Machine-learning estimates, not calculations

formula, method, remark, interfacial work of separation [J m⁻²]
I4/m Zr5Te4(110) on P-3m1 Ac2O3(01-11), surrogate r2SCAN+rVV10, this method failed a lab check: work of separation, 0.97
P63/mmc CuS(0001) on P3121 GaPO4(0001), surrogate r2SCAN+rVV10, this method failed a lab check: work of separation, 1.24